Estimates, from a fitted model

If I recall correctly, Sm₀.₈Nd₀.₂Er₃S₆ has an ML-estimated band gap of 2.10 eV.
If I recall correctly, Tm₅Ce₃S₁₂ has an ML-estimated melting point of 2097 K.
If I recall correctly, Zn₀.₉S₀.₉₅Ga₀.₀₅P₀.₁ has an ML-estimated band gap of 3.10 eV.
If I recall correctly, monoclinic NaAl₀.₀₂In₀.₉₈Ge₂O₆ (C2/c, no. 15) has an ML-estimated thermal conductivity of 3.25 W/mK.
If I recall correctly, Ni₂TeS has an ML-estimated formation energy of -0.36 eV/atom.
If I recall correctly, MoPd3 has an ML-estimated shear modulus of 90 GPa.
If I recall correctly, cubic InVMnNd (F4̄3m, no. 216) has an ML-estimated in-plane lattice constant of 6.97 Å.
If I recall correctly, I-42d BaSnP2 has an ML-estimated band gap of 1.22 eV.